# Surrogate-model predictions for possibly hypothetical materials (not first-principles results)

compound  symmetry  method  hole mass [m_e]
HgRb2Si  Cmcm  ML-r²SCAN  1.12
NdRbS2  R-3m  ML-r2SCAN+rVV10  1.04
In7Cu16BO32  C2  ML-r2SCAN+U  7.1
C6H18Mn2O16  P-1  ML-r2SCAN+U  19.3
ScSbS4  P-1  ML-r²SCAN  1.33
PuK2Cl4F2  I-42m  ML-r2SCAN+rVV10  5.0
C11H8N2OPbSe  P-1  ML-r2SCAN+rVV10  4.3
AgNa2As  Pnma  ML-r2SCAN+rVV10  0.75
Au2Rb2SeS  Amm2  ML-r2SCAN+rVV10  1.01
Mg2Zr2Sn5SO15  R-3  ML-r²SCAN  5.5
Bi2Sr2S5  P-3m1  ML-r2SCAN+rVV10  1.04
K4CsI5  R-3m  ML-r2SCAN+rVV10  2.48
ScMn2O4  Imma  ML-r2SCAN+U  2.48
C2H6ClN5O4  P-1  ML-r2SCAN+rVV10  11.6
PbSrK2Te2  Pmc21  ML-r2SCAN+rVV10  0.70
Pt2IF3  C2221  ML-r²SCAN  1.11